Surrogate-model predictions

Within estimated HSE06, Al in place of one Si atom next to a V_Hf vacancy in hafnon (HfSiO4) (remark: shallow levels aren't counted) is found to have a transition level above valence band (-1/-3) of 2.05 eV.
Al on Si's site next to Pd on Si's site in Si-I was studied in ML-predicted HSE06 (remark: shallow levels aren't counted), where its (+1/0) level measured from the valence band maximum equals 0.38 eV.
Within ML-estimated HSE06, the Sc_Mg-Cr_i pair in rock-salt MgO (remark: shallow levels aren't counted) is found to have a transition level above valence band (0/-1) of 6.38 eV.
Within ML-HSE06, a C atom occupying a N site next to Sr at a Ga site in wurtzite GaN (remark: shallow levels aren't counted) is found to have a (+4/+2) level measured from the valence band maximum of 0.56 eV.
Within surrogate HSE06, F on O's site next to W on Ge's site in rutile GeO2 (remark: shallow levels aren't counted) is found to have a E(+2/+1) − E_VBM of 2.68 eV.
An extra Ni atom between lattice sites in the first coordination shell of the Na interstitial in hexagonal La2O3 [P-3m1] was studied in ML-HSE06 (remark: shallow levels aren't counted), where its +3/+2 level, VBM-referenced equals 2.16 eV.
Within ML-HSE06, a single Si atom replacing O with Sc substituting for Ga as its nearest neighbour in β-Ga2O3 (remark: shallow levels aren't counted) is found to have a E(-1/-2) − E_VBM of 3.82 eV.
The Na_Zn-Na_Zn complex in sphalerite (ZnS) was studied in ML-estimated HSE06 (remark: shallow levels aren't counted), where its energy of the -1/-2 transition above the valence band top equals 0.46 eV.
Within surrogate HSE06, the Ru_C-H_i complex in 4H-SiC (remark: shallow levels aren't counted) is found to have a transition level above valence band (+2/+1) of 1.09 eV.
Within ML-predicted HSE06, Se on O's site next to interstitial Na in bixbyite In2O3 (remark: shallow levels aren't counted) is found to have an energy of the +3/+1 transition above the valence band top of 1.02 eV.
The V_O defect and Na on the Hf sublattice on neighbouring sites in monoclinic HfO2 was studied in ML-predicted HSE06 (remark: shallow levels aren't counted), where its -2/-3 level, VBM-referenced equals 5.22 eV.
Within estimated HSE06, the Ca-on-Al substitution next to Sn at a site normally held by Al in wurtzite AlN (remark: shallow levels aren't counted) is found to have a +2/+1 ionization level above the VBM of 0.11 eV.
The F_O-Ge_Ti complex in rutile TiO2 [P42/mnm] was studied in ML-estimated HSE06 (remark: shallow levels aren't counted), where its +1/0 level, VBM-referenced equals 3.08 eV.
Within ML-HSE06, the P_Hf-Y_Hf pair in Hf0.5Zr0.5O2 in hafnia's polar orthorhombic form, with Hf and Zr in alternate (001) planes (remark: shallow levels aren't counted) is found to have a E(+1/0) − E_VBM of 0.66 eV.
The Ba_Si-F_O pair in α-quartz SiO2 was studied in ML-estimated HSE06 (remark: shallow levels aren't counted), where its location of ε(+2/+1) above the valence band edge equals 0.45 eV.
Within ML-estimated HSE06, Ca on Sr's site next to interstitial C in tetragonal SrTiO3 (remark: shallow levels aren't counted) is found to have a (-1/-2) level measured from the valence band maximum of 3.33 eV.
Be on B's site next to W on B's site in h-BN was studied in surrogate HSE06 (remark: shallow levels aren't counted), where its thermodynamic 0/-1 level above the valence band equals 4.58 eV.
S substituting for C with Li at an interstitial site as its nearest neighbour in diamond was studied in ML-HSE06 (remark: shallow levels aren't counted), where its ε(+2/+1) − E_V equals 1.62 eV.
Within ML-estimated HSE06, sulfur substituting for oxygen beside carbon in place of one aluminum atom in corundum (Al2O3) (remark: shallow levels aren't counted) is found to have a transition level above valence band (+3/+1) of 1.44 eV.
Within estimated HSE06, a complex of Sn in place of one Zr atom and an O atom at an interstitial site in monoclinic ZrO2 [P21/c] (remark: shallow levels aren't counted) is found to have a transition level above valence band (+2/+1) of 1.02 eV.
Within ML-predicted DFT-HSE06, vanadium replacing silicon complexed with an interstitial cobalt atom in zinc-blende GeSi (an ordered alloy) (remark: shallow levels aren't counted) is found to have a (+/0) donor level above the valence band of 0.23 eV.
Within ML-HSE06, Li at a site normally held by B directly beside the Si-on-B substitution in cubic BAs [F-43m] (remark: shallow levels aren't counted) is found to have a 0/-1 thermodynamic level (from VBM) of 0.5 eV.
Within estimated HSE06, a nearest-neighbor pair of an O vacancy and an As_Zn substitution in wurtzite ZnO (remark: shallow levels aren't counted) is found to have a thermodynamic +3/+2 level above the valence band of 1.21 eV.
Within ML-predicted HSE06, the Zn_La substitutional defect adjacent to Re substituting for Al in rhombohedral LaAlO3 (remark: shallow levels aren't counted) is found to have a +2/+1 charge-state transition energy above the VBM of 2.45 eV.
Within ML-predicted HSE06, the Li_In-V_P complex in zinc-blende InP [F-43m] (remark: shallow levels aren't counted) is found to have a transition level for +1/-1 relative to the VBM of 0.77 eV.
Within estimated HSE06, the first-neighbour pair formed by the Zn-on-Ga substitution and a single Na atom replacing In in crystalline InGaZnO4, with Ga and Zn ordered in rows (remark: shallow levels aren't counted) is found to have a (+1/0) level measured from the valence band maximum of 0.23 eV.
The 1NN complex of S at a site normally held by O with B occupying one Be site in wurtzite BeO [P63mc] was studied in estimated HSE06 (remark: shallow levels aren't counted), where its transition level for -1/-3 relative to the VBM equals 8.26 eV.
Within estimated HSE06, the Ti_Ga substitutional defect in the first coordination shell of a vacant Ga site in zinc-blende GaP (remark: shallow levels aren't counted) is found to have a transition level for 0/-1 relative to the VBM of 0.48 eV.
A Nb_Sc substitution beside substitutional Al on the Sc sublattice in cubic Sc2O3 [Ia-3] was studied in estimated HSE06 (remark: shallow levels aren't counted), where its thermodynamic charge transition level (-1/-2) from the valence band equals 5.53 eV.
Within estimated HSE06, a complex of selenium replacing a tungsten atom and a Te_Se substitution in bulk 2H-WSe2 (remark: shallow levels aren't counted) is found to have a 0/-1 charge-state transition energy above the VBM of 1.04 eV.
Within ML-predicted HSE06, the B_Cd-Br_Te pair in cubic CdTe (remark: shallow levels aren't counted) is found to have a transition level for +1/0 relative to the VBM of 1.35 eV.
Within estimated HSE06, a Cl_S substitution paired with Cu substituting for Mo in 2H-MoS2 (remark: shallow levels aren't counted) is found to have a ε(-1/-2) referenced to the valence band edge of 0.96 eV.